Estimates for ideal, clean interfaces

Crystal, Theory, Remark, Work of interfacial separation [J/m^2]
CuAu3(111) [Pm-3m] on BaTiF6(01-12) [R-3m], surrogate r²SCAN+rVV10, this method failed a lab check: work of separation, 0.42
Fm-3m PaN(100) on Pca21 ZrO2(110), surrogate r²SCAN+rVV10, this method failed a lab check: work of separation, 1.88
Au(100) [Fm-3m] on In(101) [I4/mmm], surrogate r²SCAN+rVV10, -, 2.04
C2/c Cu6Sn5(110) on I-42d CuInS2(110), surrogate r²SCAN+rVV10, this method failed a lab check: work of separation, 1.02
Ti2AlC(0001) [P63/mmc] on Cr3C(011) [Pnma], surrogate r²SCAN+rVV10, -, 4.71
SiSe2(010) [Ibam] on InPS4(100) [I-4], surrogate r²SCAN+rVV10, -, 0.15
ScB2(11-20) [P6/mmm] on Nb5N6(10-12) [P63/mcm], surrogate r²SCAN+rVV10, -, 3.27
Cr3C(010) [Pnma] on ScVO4(101) [I41/amd], surrogate r²SCAN+rVV10, this method failed a lab check: work of separation, 2.34